Values estimated by a neural network for real and hypothetical materials.

ScTa2AlNi4O12 in Fdd2, No. 43 was studied in ML-r2SCAN+U, where its volume equals 10.4 Å3/atom.
WCuSi2 in P-4m2, No. 115 was studied in ML-DFT (r2SCAN), where its degree of spin polarization of the current equals 4 %.
Na7CuSi8O8N8 in P1, No. 1 was studied in ML-r2SCAN shifted to the HSE06 gap + SOC, where its refractive-index anisotropy at 589 nm equals 0.030.
Within ML-DFT (r2SCAN), BaSrCa2Mg4Se8 in P2/m, No. 10 is found to have a r2SCAN Eg w/o SOC of 2.40 eV.
Al2GaH15N4O13 in Pmn21, No. 31 was studied in ML-r2SCAN+rVV10 shifted to the HSE06 gap, where its refractive index n (λ = 589 nm) equals 1.57.
RbAgXe2F14 in P3221, No. 154 was studied in ML-r2SCAN shifted to the HSE06 gap, where its direct optical absorption onset E_onset at 1 μm⁻¹ equals 3.77 eV.
Nb12Ni2As9Pd in P4/mmm, No. 123 was studied in ML-DFT (r2SCAN) (remark: probably metallic, and in good metals electrons carry most of the heat), where its minimum lattice thermal conductivity κ_min equals 0.99 W m⁻¹ K⁻¹.
Within ML-DFT (r2SCAN), La3Zn2Be4 in C2/m is found to have an interband contribution to ε2 at 5 eV of 6.26.